crystal  symmetry  system  method  remark  result
KAl$_3$Si$_2$F$_{18}$  I$\bar{4}$2m  -  ML-r²SCAN  without LO-TO splitting  highest optical phonon frequency at Γ 867 1/cm
a-Ge$_{0.53}$S$_{0.47}$  -  -  ML-r2SCAN+rVV10  a learned potential made the glass  per-atom formation energy -0.13 eV per atom
dimolybdenum nitride/β-Ga$_2$O$_3$(100) interface  -  -  ML-r2SCAN with HSE06 band edges  this method failed a lab check  n-type Schottky barrier 0.45 eV
CaMg$_4$Al$_2$  P4$_2$/mnm  -  ML-r²SCAN  -  predicted energy band gap 0.00 eV
a-Se-Sb-As (30 at.% Sb and 10 at.% As, balance Se)  -  -  ML-r2SCAN+D3  a learned potential made the glass  ΔE$_{form}$ -0.13 eV per atom
AlH$_5$C$_8$S$_3$N  P2$_1$/c  -  ML-r2SCAN+rVV10  -  effective hole mass 5.1 mₑ
Mg2Co21B6  Fm-3m  Co and Mg on each other's sites, charge: 0  ML-r²SCAN  -  formation energy of a pair of neighbouring anti-site defects 0.11 eV
BaAg7Bi4Te8As2  P3m1  -  ML-r2SCAN+rVV10  -  predicted energy band gap 0.00 eV